1. rhombohedral Fe2O3(0001)/ferroelectric orthorhombic HfO2(100) stack: ML-r²SCAN+rVV10 with HSE06 band edges valence-band edge of Fe2O3 above that of HfO2 1.45 eV
2. Sc21Ga7Te21AsN15 in P2_1/c, monoclinic: ML-r²SCAN and r²SCAN+rVV10 ε∞ 9.5
3. amorphous (Si0.7Ti0.22Zr0.08)O2: ML-r²SCAN+rVV10 (remark: a learned potential made the glass) Young's modulus (Y) 65 GPa
4. Im-3m Ta(100) on Pnma Sb2Se3(100): ML-r²SCAN+rVV10 (remark: this method failed a lab check) work of separation W_sep 3.31 J m⁻²
5. Zn3(PO4)2·8H2O in C2/m, monoclinic: ML-DFT-HSE06 ε∞ 2.51
6. Ga22Ge11P3N6 in P2_1, monoclinic: ML-DFT-HSE06 estimated band-gap energy 0.00 eV
7. Ca4Al2Si2O11 in C2, monoclinic, Al-site vanadium: ML-DFT-HSE06 (remark: further charges may be stable) (+/0) thermodynamic transition level above the valence band edge 2.45 eV
8. Ag(111) on Sr-ended SrVO3(001) (cubic perovskite structure): ML-r²SCAN+rVV10 (remark: this method failed a lab check) work of separation W_sep 0.91 J m⁻²
9. InLu2F9 in P321, trigonal: ML-DFT-r2SCAN bulk modulus K 71 GPa
10. ZnHgIn(10-12) surface in P6_3mc, hexagonal: ML-DFT-PBEsol specific surface energy 0.48 J m⁻²
11. Ca2Ru3O8 in C2/m, neutral O vacancy, O-rich: ML-DFT-r2SCAN defect formation enthalpy ΔHf 3.44 eV
12. Cd2SeS in P-4m2, N on Se's site: ML-r²SCAN+rVV10 with HSE06 band edges (remark: further charges may be stable) (0/-) thermodynamic transition level above the valence band edge 0.39 eV
13. RhBi/Si(110) stack, with interfacial Se: ML-r²SCAN with HSE06 band edges (remark: this method failed a lab check) n-type Schottky barrier 0.45 eV
14. Ge6As2Se18S13 in P21/c: ML-r²SCAN+rVV10 CBM effective mass 1.43 m₀
15. Si2O3(OH)2 in C2, monoclinic: ML-r²SCANh (remark: without LO-TO splitting) ω_max(Γ) 3328 cm^-1
16. MgCrIr2 in P-6m2, hexagonal, neutral vacant Cr site, Cr-rich: ML-DFT-r2SCAN defect formation enthalpy ΔHf 1.98 eV